# Approximate values from a learned model for possibly hypothetical materials

Calculations on Nb2Co3Pt4 [C2/m, monoclinic] with ML-r2SCAN yield a maximum plasma frequency of 3.52 eV.

With ML-r2SCAN, we obtain for Ni2Zn3 [P-31m, trigonal] a lateral contraction ratio ν of 0.344.

With ML-r2SCAN, we obtain for La4Y4Se9S3 [Pna2_1, orthorhombic] a maximum IR mode intensity of 1193 km/mol.

With ML-r2SCAN, we obtain for BaV4P12 [Im-3] a figure of merit ρ0λ of 53.7 ×10⁻¹⁶ Ω m².

With ML-r2SCAN+rVV10, we obtain for CuScSe3 [R-3] a vibrational free energy F_vib at T = 200 K of 0.0 meV per atom.

Calculations on LuCuIn2 [Cm, monoclinic] with ML-r2SCAN yield a vibrational free energy F_vib at T = 50 K of 19.1 meV per atom.

Calculations on Ca3Zr2O6 [I4/mmm, tetragonal] with ML-r2SCAN yield a density of states at the Fermi level of 0.127 per eV per atom.

Calculations on ordered Hf0.25Ti0.75Mn [Cmmm, orthorhombic] with ML-r2SCAN yield an αs (opaque sample) of 42.5 %.